Estimates from a network trained on simulations for real and hypothetical materials (not calculations)

| formula | space group | functional | daylight through a 10 nm film [%] |
|---|---|---|---|
| Ba3Zn26Cu3Ge4Au2 | C222 | ML-r²SCAN | 14.7 |
| Y2MnRu3Si4 | P-4m2 | ML-r²SCAN | 28.5 |
| Mg-Cd compound Mg2Cd | I4/mmm | ML-r²SCAN | 19.2 |
| Er3Hf2Ti4Pd3 | Cmcm | ML-r²SCAN | 23.5 |